Surrogate-model predictions

Within ML-HSE06, Ca at a site normally held by Al with the S-on-O substitution as its nearest neighbour in sapphire (Al2O3) (remark: shallow levels aren't counted) is found to have a ε(+1/0) above the valence band maximum of 2.27 eV.

Within ML-r2SCAN, interstitial O in the 0 charge state in C (diamond-cubic) is found to have a kinetic barrier to long-range diffusion of 3.35 eV.